* ordered InGa0.5Al0.5O3 (Pna2_1), (010)-oriented surface, from the bulk band edges: ML-r2SCAN ionization potential 7.87 eV
* In0.5Al0.125Ga0.375As/InAlSb (In content 25%) heterojunction, strained to In0.125Al0.875Sb (001): ML-HSE06 with spin–orbit coupling (remark: this method failed a lab check) conduction band discontinuity ΔEc (positive if higher in In0.25Al0.75Sb) 1.38 eV
* Cs2Tl3F5 (C2/m): ML-r2SCAN CBM effective mass 0.66 m_0
* AuYGa (P-62m): ML-r2SCAN bulk resistivity at room temperature 36.6 μΩ·cm
* Pt2IrO6 (P21/c): ML-r2SCAN (remark: without LO-TO splitting) ω_max(Γ) 703 cm-1
* Bi3SbTe6 (R3m): ML-r2SCAN incompressibility 22.1 GPa
* CsSi27Sb3 (Cmmm): ML-r2SCAN+rVV10 Tr(κL)/3 of the isotopically pure material at 300 K (BTE, r2SCAN functional) 12.3 W m⁻¹ K⁻¹
* KLiSeO4 (I-4): ML-r2SCAN CBM effective mass 0.68 m_0
* LaSc0.5Lu0.5O3/K0.5Na0.5NbO3 on SrSnO3(001): an ML model of a dielectric-dependent hybrid with spin–orbit coupling (remark: this method failed a lab check) conduction band discontinuity ΔEc (positive if higher in K0.5Na0.5NbO3) -3.50 eV
* lacunar spinel GaTa4Se8, (100)-oriented surface: ML-PBEsol work function 4.73 eV
* Hf3Zn2Al (P4/mmm): ML-r2SCAN estimated band gap 0.00 eV
* Ag3Cu3P2S8 (P1), cadmium at the silver position (Cd_Ag): an ML model of the study of a defect (r2SCAN, against HSE06's band edges) (remark: further charges may be stable) defect formation energy at mid-gap under the most favorable growth conditions 0.98 eV